According to ML-r2SCAN meta-GGA, a neutral titanium-site vacancy in tetragonal TiNb₂Zn in P4mm, tetragonal (Ti-rich) has a defect formation energy of 2.38 eV. At the ML-HSE06 + SOC level, the InAs/GaP₁₋ₓSbₓ (x = 0.9375) heterojunction, strained to GaAs (001) (remark: this method failed a lab check) shows an electron barrier from the first layer into the second of 0.77 eV. According to ML-r2SCAN meta-GGA, orthorhombic ScMn₁₂ in Fmm2, orthorhombic has an estimated band gap of 0.00 eV. According to ML-r²SCAN+U and HSE06, monoclinic Bi₂OS₂ in C2/m, monoclinic has a static permittivity of 40.0. At the ML-RPBE level, an orthorhombic Se₅Hg₃(100) slab in Cmmm, orthorhombic shows an adsorption energy of C by RPBE of 4.34 eV. According to ML-r²SCAN+rVV10, orthorhombic CH₄O₂Br₂ in P2₁2₁2₁, orthorhombic has a mean electron mass of 3.1 m_e. According to ML-HSE06 hybrid DFT, monoclinic Rb₂CeAcTe₄ in P2/m, monoclinic has an estimated band gap of 2.67 eV. According to ML-r2SCAN meta-GGA, melt-quenched amorphous Sb₀.₅₁Te₀.₂₈Se₀.₂₁ (remark: a learned potential made the glass) has a static dielectric constant of 41.8. According to ML-r2SCAN meta-GGA, orthorhombic RbVN₂ in Cmce, orthorhombic has an energy of formation of -0.95 eV/atom. According to ML-r²SCAN with hybrid band edges, amorphous Zr0.9La0.1O1.42N0.35 on 4H-SiC (remark: a learned potential made the glass; this method failed a lab check) has an electron barrier of -0.13 eV. At the ML-r2SCAN meta-GGA level, orthorhombic SrCa₂Te₃ in Immm, orthorhombic shows a mean lattice thermal conductivity with one isotope of each element at 300 K by the Boltzmann equation in r2SCAN of 6.6 W/(m K). According to ML-r²SCAN+rVV10, hexagonal LaSBr (lanthanum sulfide bromide) in P6₃/mmc, hexagonal has a hole mass of 1.26 m_e.